Estimated by a model fitted to DFT

Compound, Theory, Remark, Work of separation [J/m²]
InF3(01-12)/BaF2(111) junction, ML-estimated r²SCAN+rVV10, -, 1.01
CoAl(110)/YOF(0001) (rhombohedral oxyfluoride type) interface, ML-estimated r²SCAN+rVV10, this method failed a lab check: a work of adhesion's change between two substrates, 0.38
MgCu2(111)/InF3(0001) junction, ML-estimated r²SCAN+rVV10, this method failed a lab check: work of separation, 2.28
Zr2Se(010)/MgI2(0001) junction, ML-estimated r²SCAN+rVV10, this method failed a lab check: work of separation, 0.43